Predictions of a model fitted to DFT for materials that may not exist (not calculations)

When the Pbcm CaNb2O4(100)/P2_1/c Bi2O3(10-1) heterojunction is calculated with ML-r2SCAN+rVV10 with HSE06 band edges, the valence offset (film less substrate) is 2.21 eV.
We ran ML-r2SCAN+rVV10 with HSE06 band edges on Se vacancy in ScPSe3 (P21/m) (in the growth that favours it most) (remark: further charges may be stable) and found that its formation energy with Fermi level in mid gap is 1.53 eV.
We ran ML-DFT-HSE06 on Br incorporated on the S sublattice in AgHgS (C2/m) (remark: further charges may be stable) and found that its transition level above valence band (+1/0) is 1.32 eV.
We ran ML-r2SCAN+rVV10 on CdV2Al2 (P4/mbm) and found that its formation energy is -0.09 eV per atom.
When GeSeS3 (Pc) is calculated with ML-r2SCAN+rVV10, the formation energy is -0.16 eV per atom.
We ran ML-DFT-HSE06 on Zn2BeS3 (Cc) and found that its predicted band gap is 4.09 eV.
When YCoGe2 (Cmcm) is calculated with an ML model of the bands' velocities (r2SCAN, with PBEsol's spin-orbit correction), the plasma energy in r2SCAN is 4.32 eV.
We ran ML-DFT-r2SCAN on the (100) Ti4Fe4Si7 surface (I4/mmm) and found that its surface energy is 2.16 J/m².
When a neutral N vacancy in Ho7O6N3 (P-31m) (in the nitrogen-rich limit) is calculated with ML-DFT-r2SCAN, the formation energy is 4.34 eV.
We ran ML-r2SCAN+rVV10 on a film of R3c LiNbO3(11-20) on I-42d CuGaS2(101) (remark: this method failed a lab check) and found that its work of separation is 0.79 J/m².
When a-B2O3-Al2O3-Na2O (33 mol% Al2O3 and 30 mol% Na2O, balance B2O3) is calculated with ML-DFT-r2SCAN (remark: a learned potential made the glass), the static dielectric constant is 5.83.
We ran ML-DFT-r2SCAN on a neutral Nb vacancy in CaNb4O11 (P6322) (Nb-rich) and found that its formation energy is 14.21 eV.
When Rb2Si4Mo3Pb9O27 (P4_3) is calculated with ML-r2SCAN+rVV10, the formation energy is -2.12 eV per atom.
We ran ML-DFT-r2SCAN on Ba6YGa(BO3)6 (P-42c) and found that its electronic permittivity is 3.20.
When N on O's site in Sr2Bi2O2Se3 (C2/m) is calculated with ML-r2SCAN with HSE06 band edges (remark: further charges may be stable), the transition level above valence band (0/-1) is 0.18 eV.
We ran an ML model of the study of a defect (r2SCAN+rVV10, against HSE06's band edges) on Al on Te's site in BiSb7Te12 (C2/m) (remark: further charges may be stable) and found that its defect's formation energy in mid-gap, under the growth that favours it is 1.86 eV.
When NaTi2Cr2AgP2O14 (P2_1/c) is calculated with ML-r2SCAN+U, with HSE06's ε∞, the static dielectric constant is 14.2.
We ran ML-DFT-r2SCAN on Ca3N2 (P-1) and found that its bulk modulus is 66 GPa.
We ran an ML model of a learned potential on amorphous Si35Al24Mg21Sr20 oxide and found that its density is 3.07 g/cm³.
When the (331) FeGa2 surface (Fm-3m) is calculated with ML-DFT-r2SCAN, the work function is 4.44 eV.
When YZn2 (R3) is calculated with ML-DFT-r2SCAN, the plasma frequency is 2.99 eV.
When the OsO2/InAlAs2(001) interface is calculated with ML-r2SCAN with HSE06 band edges (remark: this method failed a lab check), the electron barrier is 0.79 eV.
When the C49-TiSi2/AlN(0001) interface is calculated with ML-r2SCAN with HSE06 band edges (remark: this method failed a lab check), the electron barrier is 2.62 eV.
We ran ML-r2SCAN+rVV10 with HSE06 band edges on Cd(0001) on ZnF2(100) (rutile structure) and found that its electron barrier is 0.28 eV.
We ran ML-r2SCAN+rVV10 on Ba2Au2TiTe4 (P4_2/mcm) and found that its bulk modulus is 42.6 GPa.
We ran ML-r2SCAN+rVV10 on MoAlGe (Cmcm) and found that its predicted band gap is 0.00 eV.
When Zr12Zn10AgTe (P-3m1) is calculated with ML-DFT-r2SCAN, the plasma frequency is 2.02 eV.
When monolayer WSi2N4 on TiC(100) is calculated with ML-r2SCAN+rVV10 with HSE06 band edges (remark: this method failed a lab check), the electron barrier is 1.39 eV.
We ran ML-DFT-HSE06 on NbTe5 (Cmmm) and found that its predicted band gap is 0.00 eV.
We ran ML-r2SCAN+rVV10 on a-La0.88Al0.12O1.39N0.07 (remark: a learned potential made the glass) and found that its density is 5.98 g/cm³.
We ran ML-r2SCAN+rVV10 with HSE06 band edges on the I4/mcm BaTe2(101)/C222_1 BaNb2O6(010) heterojunction and found that its valence offset (film less substrate) is 3.59 eV.
When Ca6SiGeP8 (Pbcm) is calculated with ML-DFT-r2SCAN, the formation energy is -1.07 eV per atom.